Estimated by a model fitted to DFT

surrogate r2SCAN+rVV10 gives Im-3m Li(110) on P-3m1 CaMg2N2(0001) (remark: this method failed a lab check: work of separation) a work of separation W<sub>sep</sub> of 0.74 J m-2.